compound	space group	system	method	result
NiIrCl6	R-3	-	ML-r²SCAN+rVV10	magnetic energy difference ΔE = E_other − EFM (lowest-energy other order) 6 meV per magnetic atom
intermetallic Pd₂Ga	Cmc2₁, #36	-	ML-r²SCAN	ε2^inter(5 eV) 6.49
Y₈SiS₃Te₄	P2/m, #10	-	ML-r²SCAN+rVV10	product of bulk resistivity and mean free path (ρ0λ) along the optimal axis 19.8 ×10⁻¹⁶ Ω m²
intermetallic BaCu₁₀Re₇Ir₇	Imma, #74	-	ML-r²SCAN	magnetic moment 0.000 μB per atom
lithium beryllium aluminum oxide (LiBe₂Al₅O₁₀)	R3̄, #148	T = 300 K	ML-r²SCAN+U	anharmonic phonon line width in % of frequency (heat-capacity-weighted average) 0.91
Ca2In8Al	P4/mmm	-	ML-r²SCAN	transverse elastic wave velocity vt 1.56 km s⁻¹
scandium tungsten oxide (Sc₇W₃O₂₀)	P2₁2₁2, #18	-	ML-r²SCAN+U shifted to the HSE06 gap	Abbe value 12.4
cesium rubidium magnesium chloride (CsRbMgCl₄)	I4mm, #107	-	ML-r²SCAN+SOC	conduction-electron spin splitting 0.0 meV